Approximate values from a learned model for known or invented materials (not simulated directly):

According to ML-DFT (r2SCAN), AlV4Se8 (space group F-43m) has a me* of 2.68 m_0.
At the ML-r²SCAN+U level, UCuBa2O6 (space group Fm-3m, cubic) (300 K) shows an isotopically pure lattice thermal conductivity of 3.6 W/(m·K).